Neural-network predictions:

[ML-DFT (r2SCAN)] SiO₂/HfO₂ (amorphous, oxide dipole layer with Ra/Yb = 50/50) (remark: a learned potential made the glass; this method failed a lab check; the HfO2 is largely crystalline): V_th shift = -0.77 V
[ML-r2SCAN and r2SCAN+rVV10] PdBe₅Te₆ [P4₂/mmc, #131]: static dielectric constant κ = 9
[ML-r2SCAN+rVV10] InLaSeS₂ [P2₁/m, #11] (remark: without LO-TO splitting): highest-frequency Γ mode without LO–TO splitting = 328 cm-1
[ML-DFT (r2SCAN)] crystalline TaOs on amorphous HfSiO4 (remark: a learned potential made the glass): unrelaxed work of separation = 2.5 J/m^2
[ML-DFT (r2SCAN)] CaTlAu2Sn2 [P-4m2]: G-modulus = 19 GPa
[ML-DFT (r2SCAN)] Sn [I4₁/amd, #141], Ti in dilute solid solution: enthalpy of solution from the pure element = 0.6 eV
[ML-r2SCAN with HSE06's shift] amorphous Lu₂O₃–MgO–TiO₂ (24.2 mol% Lu₂O₃, 46 mol% MgO, 29.8 mol% TiO₂) (remark: a learned potential made the glass; this method failed a lab check): estimated Tauc optical gap = 4.5 eV
[ML-DFT (r2SCAN)] Ru₃Re [P6₃/mmc, #194]: Drude plasma energy ħΩ_p = 5.8 eV
[an ML model of a dielectric-dependent hybrid+SOC] PbTiO3/KTa0.25Sb0.75O3 on AgNbO3(001) (remark: this method failed a lab check): CBO (KTa₀.₂₅Sb₀.₇₅O₃ relative to PbTiO₃) = -0.8 eV
[ML-DFT (r2SCAN)] LuK₃F₆ [Fm3̄m, #225]: hole effective mass m_h* = 9 m_e
[ML-DFT (r2SCAN)] Ga₂FeW₂Si₄ [I4/mmm, #139]: compression modulus = 200 GPa
[ML-r2SCAN+rVV10] NbC(100)/monolayer TiS₃ contact: unrelaxed work of separation W_sep = 0.8 J/m^2
[ML-DFT (r2SCAN)] La2Y4Ti9ZnO28 [R3m]: m_e* = 2.6 m_e
[ML-DFT (r2SCAN)] ZrO₂ with a BiBe overlayer (remark: a learned potential made the glass): unrelaxed work of separation = 1.6 J/m^2
[ML-DFT-PBEsol] La6Mg2N [Fm-3m], (100) surface: specific surface energy = 0.8 J/m^2
[ML-DFT (r2SCAN)] Th₃Fr₂Te₃O₁₄ [P4mm, #99]: Tr(κ_L)/3 of the isotopically pure material at room temperature (BTE, r2SCAN functional) = 2.1 W m-1 K-1